Estimates, from a fitted model

Columns: ML-estimated volume modulus [gigapascals]; ML-estimated energy of formation [eV/atom]; ML-estimated elastic modulus [gigapascals]
Nb2GeO: 190 -1.28 210
Nd₄Ge₂PbS₁₁: 58 -1.55 71
La6As (R-3m): 32 -0.48 48
Sr0.89Ca0.11TiO3: 170 -3.47 260
VLuSe₄: 44 -1.17 50
Au(FeB)2: 190 -0.12 220
Mn₂BaO₇: 49 -1.79 54
In₀.₆₇₂As₀.₁₆₈Te (Fm3̄m, cubic): 29 -0.35 40
Nd₀.₄₉Gd₀.₅₁AlO₃: 190 -3.71 280
PbLu₂Cl₂O₃: 64 -2.86 78
IrB: 280 -0.23 230
Rb2PtF4: 26 -2.31 31
HoTa₄: 140 0.01 120
TbAs₂: 79 -1.09 110
Mg₃As₀.₉₉₅Bi₀.₄₉₇₅V₀.₄₉₇₅Te₀.₀₁: 58 -0.44 79
ordered SnTe₀.₈Se₀.₂: 41 -0.32 59
ScSi₆: 100 -0.17 150
CoYSi₃: 120 -0.65 180
Dy₃CeCl₁₂: 37 -2.63 41
Tb₂SO: 120 -2.75 170
Sc₂MgYb₂Te₇: 43 -1.38 56
Ni₃CaC: 130 -0.21 130
CaH₄CrO₆: 39 -1.68 46
Au2Pb0.9225Sn0.0285: 90 -0.03 61